Estimates for ideal, clean interfaces

Q: What does ML-predicted r2SCAN+rVV10 give for rhombohedral Ge₄As₂Te₇(0001) deposited on rhombohedral Sb₂Te₃(0001)?
A: The work of separation is 0.34 J/m².

Q: What does ML-predicted r2SCAN+rVV10 give for orthorhombic SrN₆(113) deposited on tetragonal CuGaS₂(101)?
A: The work of separation is 0.58 J/m².

Task: estimate the ML-predicted r2SCAN+rVV10 result for Pmmn Cu3Sn(100) on Fm-3m Au(111).
Answer: work of separation 2.04 J/m²

Task: estimate the ML-predicted r2SCAN+rVV10 result for Li(110)/rutile-type SiO₂(100) (remark: this method failed a lab check: a work of adhesion's change between two substrates).
Answer: work of separation 1.06 J/m²

Task: estimate the ML-predicted r2SCAN+rVV10 result for I4/mcm W5Si3(101) on Pm-3m HfIr3(111).
Answer: work of separation 4.98 J/m²

Task: estimate the ML-predicted r2SCAN+rVV10 result for R32 Ni3Se2(10-11) on Pm-3m RbGeI3(100) (remark: this method failed a lab check: work of separation).
Answer: work of separation 0.38 J/m²

Task: estimate the ML-predicted r2SCAN+rVV10 result for tetragonal CuAlTe₂(110) deposited on cubic RbH(110).
Answer: work of separation 1.07 J/m²

Task: estimate the ML-predicted r2SCAN+rVV10 result for orthorhombic NdScO₃(001) deposited on rhombohedral Ba₃Nb₂O₈(01-12).
Answer: work of separation 1.41 J/m²

Task: estimate the ML-predicted r2SCAN+rVV10 result for cubic Ir(111) deposited on cubic LaZn(100).
Answer: work of separation 4.12 J/m²

Q: What does ML-predicted r2SCAN+rVV10 give for cubic LaSb(100) deposited on tetragonal Ba₃SiO₅(001) (remark: this method failed a lab check: work of separation)?
A: The work of separation is 0.73 J/m².

Q: What does ML-predicted r2SCAN+rVV10 give for P63/mmc Ru(0001) on P-3c1 Mg4Nb2O9(0001) (remark: this method failed a lab check: work of separation)?
A: The work of separation is 0.78 J/m².

Task: estimate the ML-predicted r2SCAN+rVV10 result for orthorhombic NiSb₂(110) deposited on hexagonal MoS₂(0001) (remark: this method failed a lab check: work of separation).
Answer: work of separation 0.49 J/m²

Q: What does ML-predicted r2SCAN+rVV10 give for orthorhombic Cr₃C₂(001) deposited on cubic Th(111)?
A: The work of separation is 3.56 J/m².

Q: What does ML-predicted r2SCAN+rVV10 give for F-43m ScPtSb(110) on P42/m PdS(101)?
A: The work of separation is 2.25 J/m².

Q: What does ML-predicted r2SCAN+rVV10 give for cubic V(110) deposited on hexagonal Ti(10-11)?
A: The work of separation is 4.57 J/m².

Task: estimate the ML-predicted r2SCAN+rVV10 result for P-3m1 TiTe2(0001) on C2/c ZrMo2O8(20-1) (remark: this method failed a lab check: work of separation).
Answer: work of separation 0.23 J/m²